Approximate values from a learned model for real and hypothetical materials.

B on C's site in Sc2CF2 (P-3m1) was studied in ML-DD-RSH-CAM (remark: further charges may be stable), where its (-1/0) CTL above the VBM equals 1.5 eV.